Machine-learning estimates (not simulated directly)

| formula | symmetry | case | functional | result |
|---|---|---|---|---|
| SbTeSe | C2/m, monoclinic | 300 K | ML-r2SCAN+rVV10 | isotopically pure lattice thermal conductivity 1.2 W/(m K) |
| ZnCo2O4 | Fd-3m | temperature: 300 | ML-r2SCAN | mean lattice thermal conductivity with one isotope of each element at 300 K by the Boltzmann equation in r2SCAN 63 W/(m K) |
| FePaO3F2 | Cmcm | at 300 K | ML-r2SCAN+U | isotopically pure lattice thermal conductivity 4 W/(m K) |
| Mg12Ni23VO36 | Cm, monoclinic | 300 K | ML-r2SCAN+U | isotopically pure lattice thermal conductivity 24 W/(m K) |
| BaGa2Ge2O8 | P21/c, monoclinic | - | ML-r2SCAN | mean lattice thermal conductivity with one isotope of each element at 300 K by the Boltzmann equation in r2SCAN 2.5 W/(m K) |
| MgAlPS | R3m, rhombohedral | - | ML-r2SCAN+rVV10 | mean lattice thermal conductivity with one isotope of each element at 300 K by the Boltzmann equation in r2SCAN 43 W/(m K) |
| Cu2MgSiSe4 | I-42m, tetragonal | - | ML-r2SCAN+rVV10 | mean lattice thermal conductivity with one isotope of each element at 300 K by the Boltzmann equation in r2SCAN 4 W/(m K) |
| K2LiBiTe3S | P213, cubic | temperature: 300 | ML-r2SCAN+rVV10 | mean lattice thermal conductivity with one isotope of each element at 300 K by the Boltzmann equation in r2SCAN 0.4 W/(m K) |
| AlGeTe | P63mc, hexagonal | 300 K | ML-r2SCAN | isotopically pure lattice thermal conductivity 23 W/(m K) |
| HfNiGe | F-43m, cubic | temperature: 300 | ML-r2SCAN | mean lattice thermal conductivity with one isotope of each element at 300 K by the Boltzmann equation in r2SCAN 23 W/(m K) |
| SbSi2 | Pnma, orthorhombic | 300 K | ML-r2SCAN | isotopically pure lattice thermal conductivity 18 W/(m K) |
| ordered ZnSn0.5Si0.5N2 | I-42m, tetragonal | - | ML-r2SCAN | mean lattice thermal conductivity with one isotope of each element at 300 K by the Boltzmann equation in r2SCAN 48 W/(m K) |
| Cs5Sb2Br2 | Cmce, orthorhombic | 300 K | ML-r2SCAN+rVV10 | isotopically pure lattice thermal conductivity 0.32 W/(m K) |
| CuHgZnAlTe4 | I-4 | temperature: 300 | ML-r2SCAN | mean lattice thermal conductivity with one isotope of each element at 300 K by the Boltzmann equation in r2SCAN 2.8 W/(m K) |
| ZnSb2 | Pna21, orthorhombic | temperature: 300 | ML-r2SCAN | mean lattice thermal conductivity with one isotope of each element at 300 K by the Boltzmann equation in r2SCAN 7 W/(m K) |
| CsAg2Ga3Al4S12 | P21, monoclinic | temperature: 300 | ML-r2SCAN | mean lattice thermal conductivity with one isotope of each element at 300 K by the Boltzmann equation in r2SCAN 0.9 W/(m K) |
| Ti(OH)N | Cmc21 | temperature: 300 | ML-r2SCAN+rVV10 | mean lattice thermal conductivity with one isotope of each element at 300 K by the Boltzmann equation in r2SCAN 14 W/(m K) |
| Hf4ZnNi3S3O9 | Pnma | - | ML-r2SCAN | mean lattice thermal conductivity with one isotope of each element at 300 K by the Boltzmann equation in r2SCAN 5 W/(m K) |
| LaScS3 | Pnma, orthorhombic | 300 K | ML-r2SCAN | isotopically pure lattice thermal conductivity 2.5 W/(m K) |
| NiMoSF4 | P-1, triclinic | 300 K | ML-r2SCAN+U | isotopically pure lattice thermal conductivity 5 W/(m K) |
| GdAgTe2 | P-421m, tetragonal | - | ML-r2SCAN | mean lattice thermal conductivity with one isotope of each element at 300 K by the Boltzmann equation in r2SCAN 1.0 W/(m K) |
| Fe2SiGeAs6O22 | P321 | at 300 K | ML-r2SCAN+U | isotopically pure lattice thermal conductivity 3 W/(m K) |
| Li4Cu3Te2PSe4 | P-1, triclinic | temperature: 300 | ML-r2SCAN | mean lattice thermal conductivity with one isotope of each element at 300 K by the Boltzmann equation in r2SCAN 0.9 W/(m K) |
| Tm3CrO6(BO3) | P63, hexagonal | 300 K | ML-r2SCAN | isotopically pure lattice thermal conductivity 2.1 W/(m K) |
| CsKNaBi | P-3m1, trigonal | 300 K | ML-r2SCAN+rVV10 | isotopically pure lattice thermal conductivity 0.7 W/(m K) |
| PdSi3As2 | P-1, triclinic | 300 K | ML-r2SCAN | isotopically pure lattice thermal conductivity 14 W/(m K) |
| pyrochlore Ca2Sb2O7 | - | 300 K | ML-r2SCAN | isotopically pure lattice thermal conductivity 12 W/(m K) |
| Tl5AcS4 | C2/m, monoclinic | 300 K | ML-r2SCAN+rVV10 | isotopically pure lattice thermal conductivity 0.6 W/(m K) |
| Sr2LaBiO6 | P21/c | - | ML-r2SCAN+rVV10 | mean lattice thermal conductivity with one isotope of each element at 300 K by the Boltzmann equation in r2SCAN 2.2 W/(m K) |
| Rb3AuH4 | Pmmn, orthorhombic | 300 K | ML-r2SCAN+rVV10 | isotopically pure lattice thermal conductivity 0.9 W/(m K) |
| Cs2Ti6O13 | I4/m | at 300 K | ML-r2SCAN | isotopically pure lattice thermal conductivity 3.0 W/(m K) |
| Ag2CdTiTe4 | I-42m, tetragonal | - | ML-r2SCAN | mean lattice thermal conductivity with one isotope of each element at 300 K by the Boltzmann equation in r2SCAN 0.8 W/(m K) |